Learned estimates of DFT results for possibly hypothetical materials (not calculations):

[ML-r2SCAN+rVV10 with HSE06 band edges] rhombohedral bismuth selenide in R-3m, No. 166, substitutional arsenic on the selenium site (As_Se), at the chemical potential limit most favorable to the defect (remark: further charges may be stable): E_form (E_F at midgap) = 0.6 eV
[ML-HSE06 with spin-orbit coupling where it matters, averaged at 300 K, over all directions] monoclinic SnMoSe5 in Pm, No. 6, carriers: both: direction-averaged hole mass from HSE06 = 0.9 m0
[ML-r2SCAN] a-Al2O3 with an IrN overlayer, with 7 O/nm² at the interface (remark: a learned potential made the glass): ideal work of separation with unrelaxed surfaces = 2.4 J/m^2
[ML-r2SCAN+rVV10 with HSE06 band edges] AuSn(10-10) [P6_3/mmc]/AlAs(100) [F-43m] Schottky contact (remark: this method failed a lab check): Schottky barrier Φ_n = 1.0 eV
[ML-r2SCAN] amorphous Al75Zr25 oxynitride with 33% N (remark: a learned potential made the glass): DC dielectric constant = 13
[ML-HSE06 + SOC] interface of Ge0.84375Si0.15625 with Sn0.09375Si0.90625 (substrate: Si0.5Ge0.5(110)) (remark: this method failed a lab check): conduction band discontinuity ΔE_c (positive if higher in Si0.90625Sn0.09375) = -0.3 eV
[ML-r2SCAN+rVV10] monoclinic MgAuTe4(010) surface in P2/c, No. 13: γ_surf = 0.3 J/m^2
[ML-r2SCAN+rVV10] CoPt(101) [P4/mmm] deposited on Ba2ZrS4(001) [I4/mmm] (remark: this method failed a lab check): interfacial work of separation = 1.4 J/m^2
[ML-HSE06 + SOC] interface of Zn0.75Mg0.25S0.4375Se0.5625 with GaSb (substrate: InP(001)) (remark: this method failed a lab check): conduction band discontinuity ΔE_c (positive if higher in GaSb) = 0.2 eV
[ML-r2SCAN+rVV10] Re(0001) on WO2(111) (tugarinovite structure) (remark: this method failed a lab check): interfacial work of separation = 2.4 J/m^2
[ML-r2SCAN] cubic Ti2WTl(110) surface in Fm-3m, No. 225: meta-GGA (r2SCAN) adsorption energy for *O = -2.9 eV
[ML-r2SCAN] crystalline IrNb on amorphous ZrO2 with 2 O/nm² between them (remark: a learned potential made the glass): ideal work of separation with unrelaxed surfaces = 4.2 J/m^2